Compound, Symmetry, System, Method, Result
monoclinic InIrBa₆, C2/m, (310) face, ML-RPBE, ΔE_H (RPBE) -0.55 eV
CuCo5Se8, F-43m, (110) surface, ML-RPBE, RPBE-calculated adsorption energy E_ads for CO -1.17 eV